ML-DFT (r2SCAN) gives monoclinic Ba3AgSn [P21/m] an E_form of -0.47 eV per atom.